Estimated by a model fitted to DFT

Crystal  Method  Work of separation [J/m²]
tetragonal MgH2(110)/cubic SnF3(110) stack  ML-r²SCAN+rVV10  0.74
FeSi-type PdGa(110)/hexagonal close-packed Os(0001) stack  ML-r²SCAN+rVV10  3.79